# Machine-learning estimates for possibly hypothetical materials (not calculations)

We ran ML-r2SCAN+U on Ca₄NiO₅ (C2/m, #12) and found that its modulus of rigidity (G) is 81 GPa.
When 1L-PdSe₂ contacted by Ta (111) is calculated with ML-r2SCAN+rVV10, the rigid work of separation is 6.62 J/m2.
We ran ML-r2SCAN+rVV10 on Sn3GeTe4 (R-3m) and found that its modulus of rigidity (G) is 32.6 GPa.
When amorphous In55Ca27B18 oxide is calculated with ML-r2SCAN meta-GGA (remark: a learned potential made the glass), the DC dielectric constant is 13.5.